Neural-network predictions for possibly hypothetical materials:

AgCaSrF6 (space group I41/a)
functional: ML-r²SCAN
average electron effective mass: 20.7 m₀

Si24.3B6.1P3.4O66.2 glass
functional: ML-r2SCAN+rVV10
remark: a learned potential made the glass
E-modulus: 54 GPa

Cu(Rh) alloy at 450 K
functional: ML-r²SCAN
GB segregation free energy: -0.13 eV

GaInAuZr (space group Pmmm)
functional: ML-r²SCAN
formation energy per atom: -0.49 eV atom⁻¹

SnSbSe glass (atomic ratio Sn:Sb:Se = 4:13:83)
functional: ML-r2SCAN+rVV10
remark: a learned potential made the glass
ΔE_f: -0.03 eV atom⁻¹

FeSr3Sb2O9 (space group C2/m), neutral V_Sr, Sr-rich
functional: ML-r2SCAN+U
ΔE_f: 5.72 eV

Ca4HgTe5 (space group R3m), at 300 K
functional: ML-r2SCAN+rVV10
phonon thermal conductivity of the isotopically pure crystal: 1.10 W/(m·K)

Al22.3Zr7.7La5Sc3.5O61.5 glass
functional: ML-r2SCAN+rVV10
remark: a learned potential made the glass
ΔE_f: -3.46 eV atom⁻¹

Ni2In3 on Si(001), with segregated Ga
functional: ML-r²SCAN
interfacial energy: 0.77 J/m^2

HfFeRuSi (space group F-43m), (111) surface
functional: ML-r²SCAN
specific surface energy: 2.75 J/m^2

calcium orthostannate (Ca2SnO4) (space group Cmce)
functional: ML-r²SCAN
static k value: 15.0

Pd7Y4Sc2 (01-12) (space group R-3m)
functional: ML-r²SCAN
work function Φ: 3.22 eV

Mo2YCaO6 (101) (space group Pm), from the bulk band edges
functional: ML-HSE06
ionisation energy: 3.69 eV

calcium molybdate (112)/silver(001) interface
functional: ML-r2SCAN+rVV10
remark: this method failed a lab check
interfacial cleavage energy: 0.58 J/m^2

Ca2VO3 (space group P-3m1), neutral O vacancy, O-rich
functional: ML-r2SCAN+U
ΔE_f: 6.79 eV

Immm V3B4(001) on Pnnm RuAs2(101), fit 2
functional: ML-r2SCAN+rVV10 with HSE06 band edges
remark: this method failed a lab check
barrier height Φ_Bn: 0.40 eV

Bi2Na10Rb5B3O15 (space group Pm)
functional: ML-r²SCAN
estimated energy gap: 2.84 eV

Hf3Y2Ge4 (111) (space group P41212)
functional: ML-r²SCAN
specific surface energy: 1.67 J/m^2

GeSiSe3 (space group P21/c)
functional: ML-HSE06
electronic contribution to the dielectric constant: 7.00

silver sulphate (Ag2SO4) (space group Fddd), Sr_Ag, in the growth that favours it most
functional: ML-r2SCAN with HSE06 band edges
remark: further charges may be stable
defect formation energy at mid-gap: 1.28 eV

La2MgS4 (space group Fd-3m)
functional: ML-r2SCAN+rVV10
remark: without LO-TO splitting
highest phonon wavenumber at q = 0 (without LO–TO splitting): 327 cm⁻¹

AgGeVO5 (space group C2/c)
functional: ML-r²SCAN
effective mass of holes: 4.4 m₀

KCsO2H2 (space group P21/m)
functional: ML-r²SCAN
estimated energy gap: 4.35 eV

SnZn11Ca (space group C2/m)
functional: ML-r²SCAN
formation energy per atom: -0.08 eV atom⁻¹